Surrogate-model predictions for materials that may not exist.

Calculations on a Nb substitutional on Ti (Nb_{Ti}) in TiO2 (P4_2/mnm, no. 136) with ML-HSE06 (remark: further charges may be stable) yield a (+1/0) thermodynamic transition level above the valence band edge of 3.14 eV.
Calculations on a Ge substitutional on Pb (Ge_{Pb}) in PbTe (Fm-3m, no. 225) with ML-HSE06 (remark: further charges may be stable) yield a (+1/0) thermodynamic transition level above the valence band edge of 0.12 eV.
With ML-r2SCAN+rVV10 with HSE06 band edges, we obtain for a Mn substitutional on As (Mn_{As}) in SrBa2As4 (Fdd2, no. 43) (remark: further charges may be stable) a (+1/0) thermodynamic transition level above the valence band edge of 0.46 eV.
With ML-r2SCAN+rVV10 with HSE06 band edges, we obtain for the Te self-interstitial (Te_{i}) in SnCa4Te5 (P-3m1, no. 164) (remark: further charges may be stable) a (+1/0) thermodynamic transition level above the valence band edge of 0.16 eV.
With ML-r2SCAN with HSE06 band edges, we obtain for a S substitutional on As (S_{As}) in PtSi3As2 (P1, no. 1) (remark: further charges may be stable) a (+1/0) thermodynamic transition level above the valence band edge of 0.74 eV.
With ML-r2SCAN with HSE06 band edges, we obtain for an O vacancy defect (v_{O}) in RaSb2B2O7 (R32, no. 155) (remark: further charges may be stable) a (+1/0) thermodynamic transition level above the valence band edge of 2.37 eV.
With ML-r2SCAN+rVV10 with HSE06 band edges, we obtain for a F substitutional on Se (F_{Se}) in WSeS (P-3m1, no. 164) (remark: further charges may be stable) a (+1/0) thermodynamic transition level above the valence band edge of 0.58 eV.
Calculations on an Al substitutional on Mg (Al_{Mg}) in Zn3Mg2SeO4 (I-4m2, no. 119) with ML-r2SCAN with HSE06 band edges (remark: further charges may be stable) yield a (+1/0) thermodynamic transition level above the valence band edge of 2.70 eV.
With ML-DD-RSH-CAM, we obtain for an Al substitutional on Si (Al_{Si}) in Cu2SiO4 (Pnma, no. 62) (remark: further charges may be stable) a (+1/0) thermodynamic transition level above the valence band edge of 1.16 eV.
With ML-HSE06, we obtain for the H interstitial (H_{i}) in ordered Hf0.5Ti0.5O2 (I4_1/a, no. 88) (remark: further charges may be stable) a (+1/0) thermodynamic transition level above the valence band edge of 3.80 eV.
Calculations on a Zr substitutional on La (Zr_{La}) in Sc3LaO6 (Ia-3, no. 206) with ML-r2SCAN with HSE06 band edges (remark: further charges may be stable) yield a (+1/0) thermodynamic transition level above the valence band edge of 4.55 eV.
With ML-r2SCAN with HSE06 band edges, we obtain for F on O's site in LaHfSbO5 (P2/m) (remark: further charges may be stable) a (+1/0) thermodynamic transition level above the valence band edge of 2.99 eV.
With ML-r2SCAN+rVV10 with HSE06 band edges, we obtain for a Ni substitutional on Mg (Ni_{Mg}) in YMgAgTe3 (Cm, no. 8) (remark: further charges may be stable) a (+1/0) thermodynamic transition level above the valence band edge of 0.01 eV.
Calculations on a Zr substitutional on Y (Zr_{Y}) in VYO4 (I4_1/a, no. 88) with ML-HSE06 (remark: further charges may be stable) yield a (+1/0) thermodynamic transition level above the valence band edge of 3.24 eV.
With ML-r2SCAN with HSE06 band edges, we obtain for a S substitutional on N (S_{N}) in SrCN2 (R-3m, no. 166) (remark: further charges may be stable) a (+1/0) thermodynamic transition level above the valence band edge of 2.58 eV.
Calculations on an As-on-Ca antisite defect (As_{Ca}) in LaCaAsTe (P4_2/mmc, no. 131) with ML-DD-RSH-CAM (remark: further charges may be stable) yield a (+1/0) thermodynamic transition level above the valence band edge of 0.67 eV.
Calculations on the H interstitial (H_{i}) in ZnHg2S3 (Cmc2_1, no. 36) with ML-HSE06 (remark: further charges may be stable) yield a (+1/0) thermodynamic transition level above the valence band edge of 1.28 eV.
With ML-DD-RSH-CAM, we obtain for a P vacancy defect (v_{P}) in Sn2MgP2 (P4_2mc, no. 105) (remark: further charges may be stable) a (+1/0) thermodynamic transition level above the valence band edge of 0.43 eV.
Calculations on a W substitutional on Sb (W_{Sb}) in Ag3SbSe2S2 (C2, no. 5) with ML-DD-RSH-CAM (remark: further charges may be stable) yield a (+1/0) thermodynamic transition level above the valence band edge of 1.13 eV.
Calculations on an O vacancy defect (v_{O}) in NbDyCa2O6 (P2_1/c, no. 14) with ML-DD-RSH-CAM (remark: further charges may be stable; 4f levels left out) yield a (+1/0) thermodynamic transition level above the valence band edge of 5.33 eV.
Calculations on Mg on Al's site in CuAlO2 (P63/mmc) with ML-HSE06 (remark: further charges may be stable) yield a (+1/0) thermodynamic transition level above the valence band edge of 0.01 eV.
With ML-r2SCAN with HSE06 band edges, we obtain for a Sn vacancy defect (v_{Sn}) in SnCdNa2S4 (Pmn2_1, no. 31) (remark: further charges may be stable) a (+1/0) thermodynamic transition level above the valence band edge of 1.50 eV.
Calculations on the H interstitial (H_{i}) in MoCu2S4 (P-42m, no. 111) with ML-DD-RSH-CAM (remark: further charges may be stable) yield a (+1/0) thermodynamic transition level above the valence band edge of 0.96 eV.
Calculations on a Cr substitutional on Ta (Cr_{Ta}) in TaK3O4 (C2/c, no. 15) with ML-HSE06 (remark: further charges may be stable) yield a (+1/0) thermodynamic transition level above the valence band edge of 1.92 eV.
Calculations on a N substitutional on O (N_{O}) in C12H18O2S (C2, no. 5) with ML-DD-RSH-CAM (remark: further charges may be stable) yield a (+1/0) thermodynamic transition level above the valence band edge of 1.28 eV.
Calculations on Fe on Zn's site in ZnV2O6 (Pbcn) with ML-HSE06 (remark: further charges may be stable) yield a (+1/0) thermodynamic transition level above the valence band edge of 2.11 eV.
With ML-r2SCAN+rVV10 with HSE06 band edges, we obtain for a Br substitutional on O (Br_{O}) in Mo2ZrO8 (C2/m, no. 12) (remark: further charges may be stable) a (+1/0) thermodynamic transition level above the valence band edge of 3.35 eV.
With ML-r2SCAN with HSE06 band edges, we obtain for a F substitutional on O (F_{O}) in ZnMg2O3 (Cmc2_1, no. 36) (remark: further charges may be stable) a (+1/0) thermodynamic transition level above the valence band edge of 4.15 eV.
With ML-HSE06, we obtain for a C substitutional on N (C_{N}) in Ba3SbN (P6_3/mmc, no. 194) (remark: further charges may be stable) a (+1/0) thermodynamic transition level above the valence band edge of 0.40 eV.
Calculations on the Na self-interstitial (Na_{i}) in UNa2O4 (I4/mmm, no. 139) with ML-HSE06 (remark: further charges may be stable) yield a (+1/0) thermodynamic transition level above the valence band edge of 2.97 eV.
With ML-r2SCAN with HSE06 band edges, we obtain for a Cl substitutional on O (Cl_{O}) in SrSiO3 (P-1, no. 2) (remark: further charges may be stable) a (+1/0) thermodynamic transition level above the valence band edge of 4.79 eV.
Calculations on Cl on O's site in PdGeO4 (C2/m) with ML-r2SCAN+rVV10 with HSE06 band edges (remark: further charges may be stable) yield a (+1/0) thermodynamic transition level above the valence band edge of 2.19 eV.